Q: What does ML-r2SCAN+rVV10 give for single-layer MoSSe (S side down) in contact with Ti2CCl2?
A: The work of adhesion W_adh for rigid separation is 0.3 J m-2.

Task: estimate the ML model of the study of a defect (r2SCAN, against HSE06's band edges) result for a H_i center in dimagnesium silicide (Mg2Si) [Fm-3m, cubic] (remark: further charges may be stable).
Answer: defect formation energy at mid-gap under the most favorable growth conditions 1.4 eV

Task: estimate the ML-r2SCAN+rVV10 with HSE06 band edges result for a Li_Sr center in Au2SrS2 [I4_1/amd, tetragonal] (remark: further charges may be stable).
Answer: E(0/-) - E_VBM 0.1 eV

Q: What does ML-DFT-r2SCAN give for In8PtLa2 [P4/mmm, tetragonal]?
A: The K0 is 63 GPa.

Q: What does ML-DFT-r2SCAN give for MnNi7O8 [Fm-3m, cubic]?
A: The average LTC at room temperature excluding isotope scattering, from r2SCAN Boltzmann transport calculations is 22 W/m·K.

Task: estimate the ML-DD-RSH-CAM result for a H_i center in lithium niobite (LiNbO2) [P6_3/mmc, hexagonal] (remark: further charges may be stable).
Answer: E(0/-) - E_VBM 2.1 eV

Task: estimate the ML-r2SCAN+U result for Na2UWO6 [P21/c].
Answer: E_form -2.6 eV atom⁻¹

Q: What does ML-r2SCAN with HSE06 band edges give for a W_Sb center in Sb2WSe12P2 [Pbcn, orthorhombic] (remark: further charges may be stable)?
A: The E(0/-) - E_VBM is 1.3 eV.

Q: What does ML-DFT-PBEsol give for the (01-12) surface of MnB3 [R-3m, rhombohedral]?
A: The specific surface energy is 2.8 J m-2.

Q: What does ML-r2SCAN, quasi-harmonic to first order give for Cu24Zn2Zr3O22 [P4_132, cubic]?
A: The mean linear thermal expansion coefficient at room temperature from r2SCAN is 4 ppm/K.

Q: What does ML-DFT-r2SCAN give for amorphous Ta73Ti15Hf12 oxide (remark: a learned potential made the glass)?
A: The low-frequency dielectric constant is 20.

Q: What does ML-DFT-r2SCAN give for the (010) surface of Sr2LiIO6 [C2/m, monoclinic]?
A: The specific surface energy is 0.9 J m-2.

Q: What does ML-r2SCAN+rVV10 give for amorphous Al64Mg26Fe10 oxynitride with 20% N (remark: a learned potential made the glass)?
A: The Young modulus is 150 GPa.

Task: estimate the ML-DFT-r2SCAN result for Cs2ThO3 [C2/m].
Answer: electron effective mass 0.6 m_e

Q: What does ML-DFT-HSE06 give for CuNaTe2 [P2_1/c, monoclinic]?
A: The predicted Eg is 1.0 eV.

Q: What does ML-DFT-r2SCAN give for In2AsP(001) with a TiAl overlayer?
A: The interface energy is 0.1 J m-2.

Task: estimate the ML-r2SCAN+rVV10 with HSE06 band edges result for I4/mmm Pt2Si(112)/Cmce BaB2Se6(001), fit 2 (remark: this method failed a lab check).
Answer: electron barrier height 1.4 eV

Task: estimate the ML-DFT-r2SCAN result for Y2Ti4Zn2CuAu2 [I4/mmm].
Answer: K0 106 GPa

Task: estimate the ML-DFT-r2SCAN result for the (0001) surface of CdHf4C3 [P6_3/mmc, hexagonal].
Answer: specific surface energy 1.6 J m-2

Task: estimate the ML-DFT-HSE06 result for Ta2CaSrO7 [P4/nbm, tetragonal].
Answer: predicted Eg 3.9 eV

Q: What does ML-r2SCAN with HSE06 band edges give for NiBi2 on 3C-SiC(110) (remark: this method failed a lab check)?
A: The electron barrier height is 0.7 eV.

Task: estimate the ML-r2SCAN+rVV10 result for amorphous Si66P18B10Y6 oxide (remark: a learned potential made the glass).
Answer: Young modulus 58 GPa

Q: What does ML-HSE06 + spin-orbit coupling give for the AlxGa1−xP (x = 0.8125)/In0.4375Al0.5625As0.9375Sb0.0625 heterojunction, (001) orientation, at the in-plane lattice constant of GaAs (remark: this method failed a lab check)?
A: The conduction band discontinuity ΔEc (positive if higher in In0.4375Al0.5625As0.9375Sb0.0625) is 0.4 eV.

Q: What does ML-DFT-HSE06 give for an In_As center in In6Ca9As8P4 [Pc, monoclinic] (remark: further charges may be stable)?
A: The E(+/0) - E_VBM is 0.2 eV.

Task: estimate the ML-r2SCAN+rVV10 result for amorphous Si80B14Mg6 oxynitride with 28% N (remark: a learned potential made the glass).
Answer: Young modulus 100 GPa

Task: estimate the ML-r2SCAN+rVV10 with HSE06 band edges result for Rh(001) bonded to scheelite-structured HfGeO4(112).
Answer: electron barrier height 3.0 eV

Q: What does ML-DFT-r2SCAN give for the (110) surface of HfZrSrO5 [C2/c, monoclinic] (from the bulk band edges)?
A: The valence band maximum below the vacuum level is 6.4 eV.

Q: What does ML-DFT-r2SCAN give for the (10-2) surface of NaRbI3 [P2_1/c, monoclinic]?
A: The specific surface energy is 0.1 J m-2.

Q: What does ML-r2SCAN+rVV10 give for CuAu(101) bonded to rock salt-structured LiF(110) (remark: this method failed a lab check)?
A: The work of separation (WoS) is 0.5 J m-2.

Q: What does an ML model of the study of a defect (r2SCAN, against HSE06's band edges) give for a C_N center in pyrite-type SiN2 (remark: further charges may be stable)?
A: The defect formation energy at mid-gap under the most favorable growth conditions is 0.6 eV.

Q: What does ML-r2SCAN, averaged at 300 K, over all directions give for KMg2GaS4 [Cmmm]?
A: The mean hole effective mass mh* is 1.2 m_e.

Q: What does ML-DFT-r2SCAN give for CsV5Bi3AsS14 [P-1] (remark: without LO-TO splitting)?
A: The ω_max(Γ) is 436 cm^-1.